Surrogate-model predictions

compound	method	remark	result
β-PbF$_2$(111) with a hexagonal MoSe$_2$(0001) overlayer	surrogate r2SCAN+rVV10	-	separation work 0.26 J/m2
tetragonal CuGaTe$_2$(110) with a fluorite-type DyH$_2$(110) overlayer	surrogate r2SCAN+rVV10	this method failed a lab check: work of separation	separation work 1.09 J/m2
Pbcn Mo2C(010) on R-3c Cr2O3(01-12)	surrogate r2SCAN+rVV10	this method failed a lab check: work of separation	separation work 2.8 J/m2
cubic LuPd(100) with a tetragonal Ir$_3$Si(001) overlayer	surrogate r2SCAN+rVV10	-	separation work 5.14 J/m2
trigonal GeO$_2$(10$\bar{1}$0) with a hexagonal Dy(0001) overlayer	surrogate r2SCAN+rVV10	this method failed a lab check: work of separation	separation work 4.32 J/m2
cubic PbSe(100) with a tetragonal CuAu(101) overlayer	surrogate r2SCAN+rVV10	this method failed a lab check: work of separation	separation work 1.13 J/m2
monoclinic Ga$_2$O$_3$(100) with a hexagonal NbB$_2$(11$\bar{2}$0) overlayer	surrogate r2SCAN+rVV10	this method failed a lab check: work of separation	separation work 0.98 J/m2
cubic TbHg(100) with a hexagonal Ru(10$\bar{1}$0) overlayer	surrogate r2SCAN+rVV10	-	separation work 4.09 J/m2
perovskite GdScO$_3$(100) with an orthorhombic LaScO$_3$(100) overlayer	surrogate r2SCAN+rVV10	-	separation work 3.15 J/m2
α-MoGe$_2$(101) with a hexagonal Pt$_2$Ge(10$\bar{1}$0) overlayer	surrogate r2SCAN+rVV10	-	separation work 3.26 J/m2
R-3c GaF3(0001) on P-3m1 HfS2(0001)	surrogate r2SCAN+rVV10	-	separation work 0.16 J/m2
Ga(010) on NbB(111) (CrB structure)	surrogate r2SCAN+rVV10	this method has passed no lab check, and failed one on pairs that react	ideal work of separation (W$_{sep}$) 2.92 J/m2